However they are worded, all statements below give machine-learned estimates of the named method's results, not calculations or measurements. Some random noise has been added.

Result for Al(111) on HfC(110) (rock salt structure) with 6.6 atoms of C per square nanometre where the two meet (remark: not checked against measurements), estimated r2SCAN level, work of separation after relaxation: 2.50 J/m2.
For the interfacial work of separation for Rh(001) on HfO2(001) (tetragonal zirconia structure) with a sheet density of 7.9e14 O atoms per cm² trapped beneath the film (remark: not checked against measurements), the estimated r2SCAN value is 0.8 J/m2.
Evaluating the work of separation for Pt-ended delafossite-type PtCoO2(0001) coated with Pt(111), with S at an areal density of 12.5 nm^-2 at the boundary (remark: not checked against measurements) with estimated r2SCAN gives 1.17 J/m2.
Estimated r2SCAN+rVV10 predicts the relaxed separation work (lower of the values for leaving the impurity on the film or on the substrate) for the Au(111)-on-TiSi2(001) (C49 structure) interface carrying P at an areal density of 5.1 nm^-2 (remark: this method has passed no lab check, and failed one on pairs that react) to be 1.4 J/m2.
Method: estimated r2SCAN+rVV10; property: impurity-modified work of separation; structure: Sn(100) on TiSi(210) (FeB structure) with 12.4 atoms of H per square nanometre trapped beneath the film (remark: this method has passed no lab check, and failed one on pairs that react); value: about 0.8 J/m2.
